Machine-learning estimates, not calculations

Task: estimate the ML-estimated HSE06 hybrid DFT result for Ca_Hf–F_O in HfO₂ (Pca2₁).
Answer: association energy ((Ca_Hf-F_O)⁺ formed from Ca_Hf⁰ + F_O⁺, positive if bound) 0.55 eV

Q: What does surrogate HSE06 hybrid DFT give for Ru on Si's site next to interstitial O in 4H-SiC (P63mc)?
A: The association energy ((Ru_Si-Oᵢ)⁺ formed from Ru_Si⁺ + Oᵢ⁰, positive if bound) is 0.83 eV.